Compound; Symmetry; Theory; Cohesive energy [eV/atom]
Al3Ga3N2O6; R-3m; ML-r2SCAN+rVV10; 5.61
orthorhombic Cu3EuSr2O7; Pmmm; ML-r2SCAN; 4.88